Approximate values from a learned model for known or invented materials (not simulated directly)

Task: estimate the ML-r2SCAN result for the (118) face of Al₂Cu₃Yb₄ (I4/mmm).
Answer: work function 3.17 eV

Q: What does ML-r2SCAN+U give for FeCoBaO₄ (Imma)?
A: The hole mass is 2.36 m_e.